1. monoclinic Ce3Y6Al4Sb2O10 [Pm]: ML-r²SCAN ε2^inter(5 eV) 4.6